Predictions of a model fitted to DFT (not simulated directly):

Bi2Ca3O7 in Cmc21, no. 36 | ML-DFT (r2SCAN) | shear modulus 47.5 GPa